The room-temperature ML-estimated bandgap in PbMgSO is 2.53 eV.
The room-temperature ML-estimated effective mass in Al2Fe2.9Co0.1Si3 is 2.46 m₀.